Within an ML model of the study of adsorption in HSE06 (starting from r2SCAN's structures), the (100) facet of Sr<sub>6</sub>Y<sub>2</sub>Bi<sub>3</sub>Sb<sub>3</sub> (C2) is found to have a HSE06 adsorption energy of OH of -1.2 eV.